Estimates from a network trained on simulations (not calculations):

crystal; symmetry; theory; result
Cs2WCl6; R3c; ML-r2SCAN+U+rVV10 and HSE06; static permittivity 5.4
Br6 F1 Nb3 Se1; P3m1; ML-r2SCAN+rVV10; hole mass 8 m_e